TiAsTe (space group Immm) / ML-r2SCAN meta-GGA / resistivity at 300 K 47 μΩ cm
EuPd2As2 (space group I4/mmm) / ML-GGA-PBEsol / resistivity at 300 K 30.2 μΩ cm
CsLi2Au2 (space group P42/mnm) / ML-r2SCAN meta-GGA / resistivity at 300 K 41.6 μΩ cm
LaNiB (space group Pnma) / ML-r2SCAN meta-GGA / resistivity at 300 K 108 μΩ cm
AgZr4S8 (space group R-3m) / ML-r2SCAN meta-GGA / resistivity at 300 K 104 μΩ cm
AlNi5 (space group Cmmm) / ML-GGA-PBEsol / resistivity at 300 K 6.0 μΩ cm
Sc3TaC4 (space group P4/mmm) / ML-PBEsol + spin-orbit coupling / resistivity at 300 K 18.7 μΩ cm
YMg3Zn (space group P21/m) / ML-PBEsol + spin-orbit coupling / resistivity at 300 K 34.3 μΩ cm
vanadium(III) nitride (space group Fm-3m) / ML-r2SCAN meta-GGA / resistivity at 300 K 34.8 μΩ cm
MgPd2Ga (space group P4/mmm) / ML-r2SCAN meta-GGA / resistivity at 300 K 8.9 μΩ cm
Mg5InGa6 (space group Immm) / ML-r2SCAN meta-GGA / resistivity at 300 K 8.3 μΩ cm
TiWRe (space group Cmcm) / ML-r2SCAN meta-GGA / resistivity at 300 K 6.3 μΩ cm